Values estimated by a neural network for known or invented materials (not calculations)

| compound | space group | theory | remark | result |
|---|---|---|---|---|
| La3RuRh | P2_1/c | ML-r²SCAN | without LO-TO splitting | highest zone-center phonon frequency 165 cm-1 |
| (100)-oriented Ba3Ca12Zn3Ag13 surface | C2/c | ML-r²SCAN | - | surface energy 0.56 J/m2 |
| Nb(110) with a TaS2(0001) overlayer | - | ML-r²SCAN+rVV10 | this method failed a lab check | work of separation 2.96 J/m² |
| NbHfCu | Pnma | ML-r²SCAN | - | shear modulus 50 GPa |
| Cmcm ScGe(010) on P63mc AlN(10-10) | - | ML-r²SCAN+rVV10 with HSE06 band edges | this method failed a lab check | electron barrier 2.37 eV |
| Sc5In7Sn4 | F222 | ML-r²SCAN | - | bulk modulus 67 GPa |
| a-Dy2Si2O7 deposited on 1L-MoSe2 | - | ML-r²SCAN with hybrid band edges | a learned potential made the glass; this method failed a lab check; 4f levels left out | electron barrier 2.52 eV |
| (001)-oriented Y11Sb10 surface | I4/mmm | ML-r²SCAN | - | work function 3.80 eV |